Machine-learning estimates, not calculations

At the ML-estimated r2SCAN level, diffusing Mn interstitials, q = +2 in HfO2 (space group Pca21) (polar orthorhombic) shows a migration barrier of 2.83 eV.